| compound | method | estimated first layer's gap [eV] |
|---|---|---|
| In0.25Al0.125Ga0.625As/AlAs on GaAs(001) | ML-HSE06 + spin-orbit coupling | 1.17 |
| Al₀.₄₃₇₅Ga₀.₅₆₂₅As₀.₄₃₇₅P₀.₅₆₂₅–In₀.₁₈₇₅Al₀.₈₁₂₅As₀.₈₇₅P₀.₁₂₅ heterointerface (substrate: GaAs(001)) | ML-HSE06 + spin-orbit coupling | 1.84 |